(001)-oriented Ca₃Ta₄Mo₂Os₂Ru surface (I4mm)
functional: ML-r2SCAN meta-GGA
WF: 2.58 eV

(103)-oriented Ru₂Ni₃ surface (I4/mmm)
functional: ML-r2SCAN meta-GGA
WF: 4.85 eV

(311)-oriented Zr₂Co₂Ca surface (P4/mbm)
functional: ML-r2SCAN meta-GGA
WF: 3.24 eV

CaLaCu (Cmcm), (130) surface
functional: ML-r2SCAN+rVV10
WF: 2.92 eV